Surrogate-model predictions

## HfO2 (space group P21/c), mobile interstitial Mn in the 0 charge state, monoclinic
ML-estimated r2SCAN results
migration barrier: 2.66 eV